Values estimated by a neural network for possibly hypothetical materials

formula, symmetry, method, solar-weighted absorptance of an optically thick sample [%]
La3YSn2Sb8, Pm-3m, ML-r2SCAN+rVV10, 34.7
rhombohedral La8As3Ga4Se, R-3m, ML-r2SCAN+rVV10, 57.2
triclinic Pt4Al2Sc2La3O2, P-1, ML-DFT (r2SCAN), 48.6
orthorhombic Ir2Ba2Si, Immm, ML-DFT (r2SCAN), 51.1
V6WAl, Pm-3, ML-DFT (r2SCAN), 33.9
tetragonal PtRh3La2Ge4, P-4m2, ML-DFT (r2SCAN), 42.2
Sr3Zn2, C2/c, ML-DFT (r2SCAN), 31.6
orthorhombic AlPd2Y6, Immm, ML-DFT (r2SCAN), 42.2